# Surrogate-model predictions for real and hypothetical materials

Mg5Al12In8As20S5 (space group R3m, rhombohedral) | ML-r2SCAN | birefringence: 0.044